Estimates for ideal, clean interfaces

ML-predicted r²SCAN+rVV10 predicts that tetragonal Rb$_2$HgO$_2$(001) covered by cubic ScB$_{12}$(110) (remark: this method failed a lab check: work of separation) has an ideal work of separation (W$_{sep}$) of 0.66 J m-2.
ML-predicted r²SCAN+rVV10 gives Ni(001) on LaGaO3(120) (orthorhombic perovskite structure) (remark: this method failed a lab check: a work of adhesion's change between two substrates) a separation work of 1.81 J m-2.
ML-predicted r²SCAN+rVV10 predicts that Pm-3m PbTiO3(100) on P21/m Bi2In4S9(100) has an ideal work of separation (W$_{sep}$) of 0.49 J m-2.
ML-predicted r²SCAN+rVV10 gives P63/mmc Cd(0001) on P2/c ScTaO4(010) (remark: this method failed a lab check: work of separation) an ideal work of separation (W$_{sep}$) of 0.52 J m-2.
ML-predicted r²SCAN+rVV10 predicts that AlB2-type ThNi$_2$(10$\bar{1}$0) covered by hexagonal Pt$_2$B(0001) has an ideal work of separation (W$_{sep}$) of 3.94 J m-2.
ML-predicted r²SCAN+rVV10 predicts that Fm-3m HfN(100) on I-4 Cu2ZnSnSe4(100) (remark: this method failed a lab check: work of separation) has an ideal work of separation (W$_{sep}$) of 1.55 J m-2.
ML-predicted r²SCAN+rVV10 gives Bi(0001) on Ti-ended Ti3SiC2(0001) (312 MAX structure) (remark: this method has passed no lab check, and failed one on pairs that react) a separation work of 2.23 J m-2.
ML-predicted r²SCAN+rVV10 gives I41/amd ZrSiO4(100) on R3m ZrCl2(0001) an ideal work of separation (W$_{sep}$) of 0.33 J m-2.
ML-predicted r²SCAN+rVV10 gives tetragonal CoPt(100) covered by cubic ZrMo$_2$(111) an ideal work of separation (W$_{sep}$) of 5.06 J m-2.
ML-predicted r²SCAN+rVV10 predicts that Pm-3m LuPd(100) on Fm-3m Li2Te(110) (remark: this method failed a lab check: work of separation) has an ideal work of separation (W$_{sep}$) of 0.96 J m-2.
ML-predicted r²SCAN+rVV10 predicts that zinc-blende BN(111)A covered by body-centered cubic Li(111) (remark: this method failed a lab check: work of separation) has an ideal work of separation (W$_{sep}$) of 2.14 J m-2.
ML-predicted r²SCAN+rVV10 predicts that cubic SrTiO$_3$(100) covered by tetragonal W$_2$B(211) (remark: this method failed a lab check: work of separation) has an ideal work of separation (W$_{sep}$) of 2.28 J m-2.
ML-predicted r²SCAN+rVV10 predicts that P6/mmm BaAg5(10-10) on P63/mmc V2AlC(10-10) has an ideal work of separation (W$_{sep}$) of 1.64 J m-2.
ML-predicted r²SCAN+rVV10 gives ZnGa$_2$O$_4$(001) covered by Sn(100) (remark: this method failed a lab check: a work of adhesion's change between two substrates) a separation work of 0.76 J m-2.
ML-predicted r²SCAN+rVV10 gives tetragonal VNi$_3$(101) covered by AlB2-type YbSi$_2$(10$\bar{1}$1) an ideal work of separation (W$_{sep}$) of 3.84 J m-2.
ML-predicted r²SCAN+rVV10 predicts that cubic Fe(111) covered by orthorhombic Y$_3$Ge$_4$(001) has an ideal work of separation (W$_{sep}$) of 2.99 J m-2.